1. Sr5In4Te4O7 (Imm2, orthorhombic): ML-r2SCAN meta-GGA optical dielectric constant calculated with r2SCAN 5.7
2. WI6Zn2 (P21/c): ML-r2SCAN+rVV10 average electron effective mass 2.5 m_0
3. Hf3Sb4 (C2/m, monoclinic), neutral Sb vacancy (V(Sb)), at the Sb-rich extreme: ML-r2SCAN meta-GGA ΔEf 2.5 eV
4. Zr3Se4 (P63/m, hexagonal), (10-10) slab: ML-r2SCAN meta-GGA surface energy γ 0.7 J/m^2
5. Y2CoSi (P21/m): ML-r2SCAN+rVV10 estimated VBM–CBM gap 0.0 eV
6. Fr2Rb3Yb4Be3TlF24 (P212121, orthorhombic): ML-r2SCAN meta-GGA (remark: without LO-TO splitting) highest optical phonon frequency at Γ 824 cm⁻¹
7. interface between YRh and Ga2AsP(001): ML-r2SCAN with HSE06 band edges (remark: this method failed a lab check) electron barrier height 0.8 eV
8. Li21Ti3BAu3N11 (P41, tetragonal): ML-r2SCAN meta-GGA estimated VBM–CBM gap 1.0 eV
9. potassium hexafluorophosphate (P42/mcm, tetragonal): ML-HSE06 hybrid DFT estimated VBM–CBM gap 9.8 eV
10. Ag6TlI8 (Fm-3m), neutral I vacancy, I-rich: ML-r2SCAN+rVV10 ΔEf 1.1 eV
11. Sr18H16BNO4 (Cc, monoclinic): ML-HSE06 hybrid DFT estimated VBM–CBM gap 0.7 eV
12. Ni (Fm-3m), dilute La solute: ML-r2SCAN meta-GGA E_sol relative to the pure solute element 2.2 eV
13. BiY0.75Al0.25O3/PbZrO3 heterostructure, coherently strained to (001)-oriented LaScO3: an ML model of a dielectric-dependent hybrid with spin–orbit coupling (remark: this method failed a lab check) VBO (BiAl0.25Y0.75O3 − PbZrO3) 0.1 eV
14. interface between Ta2Ni and GaN(10-10): ML-r2SCAN meta-GGA interfacial energy γ 1.2 J/m^2
15. zinc germanium arsenide (I-42d, tetragonal), substitutional Sb on the Ge site (Sb(Ge)): ML-r2SCAN with HSE06 band edges (remark: further charges may be stable) trap level Et − Ev (0/+1) 1.0 eV
16. hafnium aluminum zirconium oxide glass (Hf0.75Al0.17Zr0.08O1.915): ML-r2SCAN meta-GGA (remark: a learned potential made the glass) low-frequency dielectric constant 18